Machine-learning estimates, not calculations

crystal; theory; remark; ideal work of separation [J m⁻²]
R-3m MoB2(10-11) on P-3m1 La2O3(01-11); surrogate r2SCAN+rVV10; this method failed a lab check: work of separation; 1.4
rhombohedral SrSn₂As₂(0001)/cubic NiAl(110) interface; surrogate r2SCAN+rVV10; -; 1
CsCl-type HoHg(100)/cubic ZrN(100) interface; surrogate r2SCAN+rVV10; -; 2.3
cubic HfN(100)/tetragonal Ba₄As₂O(101) interface; surrogate r2SCAN+rVV10; this method failed a lab check: work of separation; 0.8
Fd-3m Si(110) on I4/mmm Dy2O2Te(103); surrogate r2SCAN+rVV10; -; 1.4
orthorhombic LiC(101)/orthorhombic YF₃(101) interface; surrogate r2SCAN+rVV10; -; 0.5
tetragonal HgCdTe₂(100) [zincblende (110)]/perovskite CaSnO₃(001) interface; surrogate r2SCAN+rVV10; -; 0.6
α2-Ti₃Al(0001)/orthorhombic Ca₂Ge(100) interface; surrogate r2SCAN+rVV10; this method failed a lab check: work of separation; 1.6